# ML estimates for real and hypothetical materials (not calculations)

[ML-r²SCAN+rVV10] VTc(111) [Pm-3m] deposited on Sb2Te3(0001) [R-3m] (remark: this method failed a lab check): ideal work of separation = 2.6 J m⁻²
[ML-r²SCAN+rVV10] LuPd(100) [Pm-3m] deposited on LiF(100) [Fm-3m] (remark: this method failed a lab check): ideal work of separation = 0.4 J m⁻²
[ML-r²SCAN+rVV10] SiTe2(10-10) [P-3m1] deposited on AlN(0001)A [P63mc] (remark: this method failed a lab check): ideal work of separation = 1.9 J m⁻²
[ML-r²SCAN+rVV10] SrAu2O4(112) [I41/a] deposited on Na(100) [Im-3m] (remark: this method failed a lab check): ideal work of separation = 2.9 J m⁻²
[ML-r²SCAN+rVV10] RbLaSe2(0001) [R-3m] deposited on SnWO4(010) [Pnna] (remark: this method failed a lab check): ideal work of separation = 0.4 J m⁻²
[ML-r²SCAN+rVV10] Li2Se(110) [Fm-3m] deposited on TiN(100) [Fm-3m] (remark: this method failed a lab check): ideal work of separation = 0.6 J m⁻²
[ML-r²SCAN+rVV10] SiSe2(010) [Ibam] deposited on ZnCr2O4(100) [Fd-3m] (remark: this method failed a lab check): ideal work of separation = 0.6 J m⁻²
[ML-r²SCAN+rVV10] Na(110) [Im-3m] deposited on AlP(100) [F-43m] (remark: this method failed a lab check): ideal work of separation = 1.2 J m⁻²
[ML-r²SCAN+rVV10] SrCO3(101) [Pnma] deposited on PbZrO3(100) [Pbam] (remark: this method failed a lab check): ideal work of separation = 0.7 J m⁻²
[ML-r²SCAN+rVV10] Sr2Si(001) [Pnma] deposited on Ba2ZrS4(001) [I4/mmm] (remark: this method failed a lab check): ideal work of separation = 0.8 J m⁻²
[ML-r²SCAN+rVV10] SrSnO3(010) [Pnma] deposited on Cu2MgSiS4(110) [Pmn21] (remark: this method failed a lab check): ideal work of separation = 0.9 J m⁻²
[ML-r²SCAN+rVV10] La2O3(0001) [P-3m1] deposited on GeSe(100) [Pnma] (remark: this method failed a lab check): ideal work of separation = 0.6 J m⁻²
[ML-r²SCAN+rVV10] F-43m ZnS(110) on R3m InGaZnO4(11-20) (remark: this method failed a lab check): ideal work of separation = 0.8 J m⁻²
[ML-r²SCAN+rVV10] Ta2AlC(0001) [P63/mmc] deposited on YGa2(0001) [P6/mmm] (remark: this method failed a lab check): ideal work of separation = 4.1 J m⁻²
[ML-r²SCAN+rVV10] I4/mmm ZrAl3(001) on Pnma LaYO3(001), fit 2 (remark: this method failed a lab check): ideal work of separation = 1.7 J m⁻²
[ML-r²SCAN+rVV10] C2/m TaAs2(100) on P42/mnm TiO2(110), fit 2 (remark: this method failed a lab check): ideal work of separation = 1.0 J m⁻²
[ML-r²SCAN+rVV10] CoGa3(001) [P42/mnm] deposited on ScRh3(100) [Pm-3m] (remark: this method failed a lab check): ideal work of separation = 4.7 J m⁻²
[ML-r²SCAN+rVV10] V3Si(100) [Pm-3n] deposited on C(100) [Fd-3m] (remark: this method failed a lab check): ideal work of separation = 5.2 J m⁻²
[ML-r²SCAN+rVV10] ThSiO4(110) [I41/amd] deposited on BaTe(100) [Fm-3m] (remark: this method failed a lab check): ideal work of separation = 0.6 J m⁻²
[ML-r²SCAN+rVV10] Bi2Se3(0001) [R-3m] deposited on InGaO3(0001) [P63/mmc] (remark: this method failed a lab check): ideal work of separation = 0.3 J m⁻²
[ML-r²SCAN+rVV10] P6/mmm VB2(10-11) on P6/mmm ZrB2(0001) (remark: this method failed a lab check): ideal work of separation = 4.7 J m⁻²
[ML-r²SCAN+rVV10] CaMoO4(001) [I41/a] deposited on Yb(100) [Fm-3m] (remark: this method failed a lab check): ideal work of separation = 2.3 J m⁻²
[ML-r²SCAN+rVV10] TiGe2(001) [Fddd] deposited on MoTe2(0001) [P63/mmc] (remark: this method failed a lab check): ideal work of separation = 0.6 J m⁻²
[ML-r²SCAN+rVV10] Bi2MoO6(120) [Pca21] deposited on LaGaO3(100) [Pnma] (remark: this method failed a lab check): ideal work of separation = 1.4 J m⁻²
[ML-r²SCAN+rVV10] Nb3Pt(111) [Pm-3n] deposited on K2PtCl6(111) [Fm-3m] (remark: this method failed a lab check): ideal work of separation = 2.1 J m⁻²
[ML-r²SCAN+rVV10] BaTe(100) [Fm-3m] deposited on La(0001) [P63/mmc] (remark: this method failed a lab check): ideal work of separation = 1.0 J m⁻²
[ML-r²SCAN+rVV10] IrGe4(10-11) [P3121] deposited on MgO(100) [Fm-3m] (remark: this method failed a lab check): ideal work of separation = 0.7 J m⁻²
[ML-r²SCAN+rVV10] Na(111) [Im-3m] deposited on ZnSe(110) [F-43m] (remark: this method failed a lab check): ideal work of separation = 0.7 J m⁻²
[ML-r²SCAN+rVV10] PaN(100) [Fm-3m] deposited on CaO(100) [Fm-3m] (remark: this method failed a lab check): ideal work of separation = 0.9 J m⁻²
[ML-r²SCAN+rVV10] Cmcm ZrGe2(010) on P63mc MoN(10-10) (remark: this method failed a lab check): ideal work of separation = 3.1 J m⁻²
[ML-r²SCAN+rVV10] Zr3AlN(001) [Cmcm] deposited on Si(111) [Fd-3m], coincidence cell 2 (remark: this method failed a lab check): ideal work of separation = 3.0 J m⁻²
[ML-r²SCAN+rVV10] CrB(111) [Cmcm] deposited on AgCl(110) [Fm-3m], coincidence cell 3 (remark: this method failed a lab check): ideal work of separation = 1.3 J m⁻²